{"compound": "monoclinic As11Te15", "space_group": "C2/m, #12", "method": "ML-DFT (r2SCAN)", "states at Fermi level [per eV per atom]": 0.238}
{"compound": "film of orthorhombic InBr(110) on tetragonal CaO2(001)", "method": "ML-r2SCAN+rVV10", "shortest distance across [Å]": 2.54}
{"compound": "orthorhombic KAu11Ga20", "space_group": "Amm2, #38", "method": "ML-r2SCAN+rVV10", "lowest plasma frequency [eV]": 2.93}
{"compound": "monoclinic Ca4MgBa", "space_group": "C2/c, #15", "method": "ML-DFT (r2SCAN)", "reflectance (633 nm) [%]": 71.8}
{"compound": "tetragonal Au5CuAg2", "space_group": "I4/mmm, #139", "method": "ML-DFT (r2SCAN)", "cohesive energy with spin-orbit coupling [eV/atom]": 3.49}
{"compound": "Ag4Ge", "space_group": "I4/m", "method": "ML-DFT (r2SCAN)", "least unscreened plasma energy over polarisations [eV]": 5.59}
{"compound": "CsRbSc2Zn2Cl12", "space_group": "C2", "method": "ML-r2SCAN+U+rVV10", "density [g/cm³]": 2.68}
{"compound": "monoclinic Ag2IrO3", "space_group": "P2_1/c, #14", "method": "ML-DFT (r2SCAN)", "predicted least direct gap with spin-orbit coupling [eV]": 0.32}